Estimated by a model fitted to DFT

| compound | theory | remark | result |
|---|---|---|---|
| CaO(100) [Fm-3m]/CaHBr(001) [P4/nmm] junction | ML-estimated r2SCAN+rVV10 | - | work per unit area to separate the interface into two free surfaces 0.26 J/m² |
| TaN(11-20) [P-6m2]/LaBO$_{3}$(100) [Pnma] junction | ML-estimated r2SCAN+rVV10 | this method failed a lab check: work of separation | work per unit area to separate the interface into two free surfaces 1.8 J/m² |
| Nb(110) [Im-3m]/NbIr$_{3}$(110) [Pm-3m] junction | ML-estimated r2SCAN+rVV10 | - | work per unit area to separate the interface into two free surfaces 5.71 J/m² |
| V$_{3}$B$_{4}$(112) [Immm]/BaWO$_{4}$(101) [I4$_{1}$/a] junction | ML-estimated r2SCAN+rVV10 | this method failed a lab check: work of separation | work per unit area to separate the interface into two free surfaces 0.7 J/m² |
| PtCoO$_{2}$(01-12) [R-3m]/CrSb(10-10) [P6$_{3}$/mmc] junction | ML-estimated r2SCAN+rVV10 | - | work per unit area to separate the interface into two free surfaces 1.98 J/m² |
| NiSi$_{2}$(111) [Fm-3m]/LuRh$_{2}$(111) [Fd-3m] junction | ML-estimated r2SCAN+rVV10 | - | work per unit area to separate the interface into two free surfaces 3.96 J/m² |
| PtSi(101) [Pnma]/PtGe(101) [Pnma] junction | ML-estimated r2SCAN+rVV10 | - | work per unit area to separate the interface into two free surfaces 3.19 J/m² |
| Ti$_{2}$InN(10-10) [P6$_{3}$/mmc]/BaTe$_{2}$(100) [I4/mcm] junction | ML-estimated r2SCAN+rVV10 | this method failed a lab check: work of separation | work per unit area to separate the interface into two free surfaces 0.92 J/m² |
| ScAlN$_{2}$(100) [Pmc2$_{1}$] [wurtzite (11-20)]/ZnGeO$_{3}$(0001) [R-3] junction | ML-estimated r2SCAN+rVV10 | - | work per unit area to separate the interface into two free surfaces 1.69 J/m² |
| FePd(101) [P4/mmm]/AgInS$_{2}$(101) [I-42d] junction | ML-estimated r2SCAN+rVV10 | this method failed a lab check: work of separation | work per unit area to separate the interface into two free surfaces 1.75 J/m² |
| ScGe(010) [Cmcm]/Th$_{2}$N$_{2}$Te(102) [I4/mmm] junction | ML-estimated r2SCAN+rVV10 | this method failed a lab check: work of separation | work per unit area to separate the interface into two free surfaces 1.32 J/m² |
| SrSn(111) [Cmcm]/CaSnO$_{3}$(100) [Pnma] junction | ML-estimated r2SCAN+rVV10 | this method failed a lab check: work of separation | work per unit area to separate the interface into two free surfaces 1.61 J/m² |
| MoSi$_{2}$(001) [I4/mmm]/CdF$_{2}$(110) [Fm-3m] junction | ML-estimated r2SCAN+rVV10 | this method failed a lab check: work of separation | work per unit area to separate the interface into two free surfaces 1.66 J/m² |
| TiSi$_{2}$(010) [Cmcm]/Ta$_{3}$S$_{2}$(010) [Aem2] junction | ML-estimated r2SCAN+rVV10 | - | work per unit area to separate the interface into two free surfaces 1.27 J/m² |
| HfIr$_{3}$(100) [Pm-3m]/LiF(100) [Fm-3m] junction | ML-estimated r2SCAN+rVV10 | this method failed a lab check: work of separation | work per unit area to separate the interface into two free surfaces 1.03 J/m² |
| SmRh(110) [Pm-3m]/HoRh(110) [Pm-3m] junction | ML-estimated r2SCAN+rVV10 | - | work per unit area to separate the interface into two free surfaces 3.22 J/m² |
| Li$_{2}$AgSb(110) [F-43m]/PrScO$_{3}$(100) [Pnma] junction | ML-estimated r2SCAN+rVV10 | - | work per unit area to separate the interface into two free surfaces 0.98 J/m² |
| Ca(001) on SiC(10−10) (4H structure) | ML-estimated r2SCAN+rVV10 | this method failed its lab check | reversible work per unit area to separate the interface into two free surfaces 2.67 J/m² |
| I4/mmm Ba2ZnN2(101) on I4/mcm BaTe2(112) | ML-estimated r2SCAN+rVV10 | - | work per unit area to separate the interface into two free surfaces 0.9 J/m² |
| R-3m NaInS2(10-14) on Pm-3m ScF3(110) | ML-estimated r2SCAN+rVV10 | - | work per unit area to separate the interface into two free surfaces 0.43 J/m² |
| Er(0001) [P6$_{3}$/mmc]/Ba$_{3}$SiO$_{5}$(001) [I4/mcm] junction | ML-estimated r2SCAN+rVV10 | this method failed a lab check: work of separation | work per unit area to separate the interface into two free surfaces 1.27 J/m² |
| Ca(001)/Sr-terminated orthorhombic perovskite-structured SrZrO$_{3}$(101) | ML-estimated r2SCAN+rVV10 | this method failed a lab check: a work of adhesion's change between two substrates | reversible work per unit area to separate the interface into two free surfaces 0.63 J/m² |
| Cu(110) [Fm-3m]/Mo$_{2}$N(001) [I4$_{1}$/amd] junction | ML-estimated r2SCAN+rVV10 | - | work per unit area to separate the interface into two free surfaces 2.93 J/m² |
| Al$_{2}$TiO$_{5}$(010) [Cmcm]/BeS(110) [F-43m] junction | ML-estimated r2SCAN+rVV10 | - | work per unit area to separate the interface into two free surfaces 0.74 J/m² |